Q: What does ML-r²SCAN give for a single Hf ↔ Mg site swap in HfMg3 (Fm-3m) (charge: 0)?
A: The antisite pair formation energy (nearby sites) is 0.85 eV.

Q: What does ML-r²SCAN+U give for Ba2YScO5 (010) (Cmc2_1) (from the bulk band edges)?
A: The ionization energy is 5.41 eV.

Q: What does ML-r²SCAN+U on a learned potential's paths give for O migration by the vacancy mechanism in TaGa4WAu4O10 (P-1) (charge: -2, path: the easiest)?
A: The migration energy is 1.95 eV.

Task: estimate the ML-r²SCAN result for CuAg3BiAuS4 (100) (Cmc2_1).
Answer: ionization energy 5.20 eV

Task: estimate the ML-HSE06+D3 result for In2P2Se3O5 (P21).
Answer: predicted VBM–CBM gap 2.74 eV

Task: estimate the ML-r²SCAN with hybrid band edges result for a-ScO1.29N0.14 on top of Si (remark: a learned potential made the glass; this method failed a lab check).
Answer: conduction band discontinuity ΔE_c (positive if higher in Sc1O1.29N0.14) 1.43 eV

Q: What does ML-HSE06 + spin-orbit coupling give for a SiGe (65.625% Ge)/SiGe (81.25% Ge) heterostructure (substrate: Ge(110)) (remark: this method failed a lab check)?
A: The conduction band discontinuity ΔE_c (positive if higher in Si0.1875Ge0.8125) is 0.05 eV.

Task: estimate the ML-r²SCAN+rVV10 with HSE06 band edges result for the interface between Rh(001) and YAlO3(001).
Answer: electron barrier height 3.89 eV